Values estimated by a neural network for known or invented materials (not calculations)

cubic ordered Ge0.125Si0.875 (space group P-43m), Al_Ge center, under the most favorable growth conditions for the defect by ML-r²SCAN with HSE06 band edges (remark: further charges may be stable) => formation energy with the Fermi level at midgap 0.77 eV